{"compound": "Fm-3m SrF2(110) on R-3m RbLuSe2(10-11)", "method": "ML-r2SCAN+rVV10 with HSE06 band edges", "VBO (SrF₂ − RbLuSe₂) [eV]": -4.3}
{"compound": "AlGa₆Cu₁₃Rh₂", "space_group": "P-6", "method": "ML-r²SCAN", "electrical resistivity at 300 K [μΩ-cm]": 15}
{"compound": "Gd2Ho2SiSO7", "space_group": "P-3m1", "system": "Ho vacancy, in the growth that favours it most", "method": "ML-r2SCAN with HSE06 band edges", "remark": "further charges may be stable", "formation energy (EF = Eg/2) [eV]": 1.0}
{"compound": "YNi₂", "space_group": "P6₃/mmc", "system": "(0001)-oriented surface", "method": "ML-r²SCAN", "vacuum work function [eV]": 2.9}
{"compound": "Sb", "space_group": "Fd-3m", "system": "zirconium dissolved at low concentration", "method": "ML-r²SCAN", "dissolution energy from the elemental solute [eV]": 0.5}
{"compound": "Ir₂P₅", "space_group": "P-1", "method": "ML-HSE06", "predicted band gap Eg [eV]": 1.4}
{"compound": "Sr₂ZnSi₂OS₆", "space_group": "P-42₁m", "system": "neutral V_Sr, at the Sr-rich extreme", "method": "ML-r²SCAN", "formation enthalpy [eV]": 8.1}
{"compound": "AlGaAs₂ (112) (P-4m2) [zincblende (110)]/MoTe₂ (0001) (P6₃/mmc) heterojunction", "method": "ML-r2SCAN+rVV10 with HSE06 band edges", "VBO (AlGaAs₂ − MoTe₂) [eV]": -0.3}